Machine-learning estimates, not calculations

4H-SiC (P63mc), Cl on C's site next to Sn on Si's site by ML-predicted HSE06 hybrid DFT → binding energy of the complex (positive if bound) for n-type limit, EF = Ec 0.38 eV
sapphire (aluminium oxide), Al–Ge defect pair (Al_i–Ge_Al) by ML-HSE06 hybrid DFT → binding energy of the complex (positive if bound) for neutral pair from neutral constituents 5.71 eV
monoclinic ordered Hf0.5Zr0.5O2 (Pc), Ta–As defect pair (TaHf–AsZr), an ordered alloy by ML-HSE06 hybrid DFT (remark: shallow levels aren't counted) → trap level Et − Ev (+2/0) 3.33 eV
orthorhombic hafnium dioxide (Pca2_1), interstitial Fe (Fe_i) diffusion, polar orthorhombic, q=0 by surrogate HSE06 hybrid DFT → migration barrier 1.54 eV
diamond cubic elemental silicon (Fd-3m), N–Ta defect pair (N_i–Ta_Si) by ML-estimated HSE06 hybrid DFT (remark: shallow levels aren't counted) → trap level Et − Ev (+1/0) 0.25 eV